Estimates for ideal, clean interfaces

With ML-r²SCAN+rVV10, we obtain for Sn(101) (I4_1/amd) grown on YN(100) (Fm-3m) (remark: this method failed a lab check: work of separation) a separation work of 1.07 J m-2.

With ML-r²SCAN+rVV10, we obtain for SrZn2As2(10-11) (P-3m1) grown on GeTe(11-20) (R3m) a separation work of 0.49 J m-2.

With ML-r²SCAN+rVV10, we obtain for Cr(111) (Im-3m) grown on Nb3Au(111) (Pm-3n) a separation work of 4.26 J m-2.

With ML-r²SCAN+rVV10, we obtain for I41/amd YSi2(101) on R-3m Ba2NF(10-14) (remark: this method failed a lab check: work of separation) a separation work of 1.27 J m-2.

Calculations on LaCrO3(001) (Pnma) grown on NaMgF3(001) (Pnma) with ML-r²SCAN+rVV10 yield a separation work of 2.1 J m-2.

Calculations on RuAl(100) (Pm-3m) grown on Ti2GaN(0001) (P6_3/mmc) with ML-r²SCAN+rVV10 yield a separation work of 6.09 J m-2.

With ML-r²SCAN+rVV10, we obtain for Ni(111) deposited on Hf-terminated aluminium diboride-structured HfB2(0001) (remark: this method has passed no lab check, and failed one on pairs that react) an ideal work of separation (W_sep) of 5.38 J m-2.

Calculations on TaSb2(20-1) (C2/m) grown on MoB2(01-12) (R-3m) with ML-r²SCAN+rVV10 yield a separation work of 2.02 J m-2.

Calculations on NbGe2(10-10) (P6_222) grown on Si2CN4(100) (Aea2) with ML-r²SCAN+rVV10 (remark: this method failed a lab check: work of separation) yield a separation work of 1.75 J m-2.

With ML-r²SCAN+rVV10, we obtain for Ag(111) (Fm-3m) grown on HfB2(0001) (P6/mmm) a separation work of 3.52 J m-2.

With ML-r²SCAN+rVV10, we obtain for ZnSe(110) (F-43m) grown on CaHBr(001) (P4/nmm) a separation work of 0.24 J m-2.

With ML-r²SCAN+rVV10, we obtain for IrSi(011) (Pnma) grown on MoP(10-11) (P-6m2) a separation work of 3.15 J m-2.